According to ML-DFT-r2SCAN, non-crystalline Si-Mg-O-N (cation ratio Si:Mg = 75:25, N/(N+O) = 0.23) (remark: a learned potential made the glass) has a formation energy of -2.43 eV/atom.
At the ML-r²SCAN+rVV10 level, orthorhombic ZnSc3N(011) surface (Cmcm) shows a work function of 3.43 eV.
According to ML-r²SCAN+rVV10 with HSE06 band edges, 1L SnSe in contact with Ta (110) (remark: this method failed a lab check) has an electron barrier of 0.81 eV.
According to ML-HSEsol, cubic Hg26CrSe26At (F-43m) has a predicted band gap of 0.00 eV.
At the ML-r²SCAN with HSE06 band edges level, Nb3Sn deposited on Ge (001) (remark: this method failed a lab check) shows an electron barrier of 0.52 eV.
According to ML-DFT-r2SCAN, tetragonal Ru20Pd16Ti3Hf (P4/mmm) has a shear modulus of 115 GPa.
At the ML-r²SCAN+rVV10 level, monoclinic C11H16O2 (Cc) shows a shear modulus of 5.5 GPa.
At the ML-r²SCAN+rVV10 level, Pnma BaCu2Se2 (100) with a P4/nmm BiOF (001) overlayer (remark: this method failed a lab check) shows a work of separation of 0.60 J/m².